Estimates for ideal, clean interfaces

Pt2Si (112) on HoRh (100) / ML-predicted r2SCAN+rVV10 / work of separation: 3.81 J/m²